These calculated values have been blurred a little, so none is exact.

For an InxAl1−xP (x = 0.3125)/AlAs heterostructure, coherently strained to (110)-oriented AlAs, the approximate HSE06 + spin-orbit coupling E_c(AlAs) - E_c(In0.3125Al0.6875P) is 0.13 eV.
Checked the approximate hybrid DFT (HSE06) binding energy of the complex (E_F = E_v + E_g/2, > 0 is attractive) for an Al-on-In substitution neighboring a Hf-on-In substitution in cubic In2O3 and got about 0.47 eV.
The segregation energy E_seg from the GaN interior obtained with approximate DFT (r2SCAN) for Sb in place of N at the interface of In0.25Ga0.75N on GaN(0001) (2.85×10¹⁴ per cm²) is about -0.61 eV.
Approximate r2SCAN (Ansatz, on a learned potential's structure, mesh ang: 32) mean segregation energy ΔE_seg per point defect for the second variant of the Σ17(410) grain boundary in copper with carbon replacing the host atom at the crowded site: -1.06 eV.
Next is a Fm-3m RbBr (100)/I41/a CaMoO4 (001) junction, where approximate r2SCAN+rVV10 with HSE06 band edges puts the E_c(RbBr) - E_c(CaMoO4) at about 1.59 eV.
The short answer is that the approximate HSE06 + spin-orbit coupling E_c(InAs) - E_c(In0.5Ga0.5As) for In0.5Ga0.5As/InAs on In0.5Ga0.5As(001) is -0.35 eV.
The lowest total energy found for defects 4.03 Å apart minus that of the nearest pair in the +4 charge state that approximate DFT (r2SCAN) assigns to F on O's site next to Mo on In's site in bixbyite In2O3 (Ia-3) is about -0.22 eV.
Within approximate HSE06 + spin-orbit coupling, the E_c(Al0.3125Ga0.6875Sb) - E_c(In0.75Ga0.25As) for In0.75Ga0.25As/Al0.3125Ga0.6875Sb on GaSb(110) comes to about 1.41 eV.
If you need the unrelaxed W_sep for α-In2Se3 monolayer (octahedral In down) supported on Ru (10-11) (remark: the sheet didn't stay whole), approximate r2SCAN+rVV10 gives about 3.36 J m⁻².
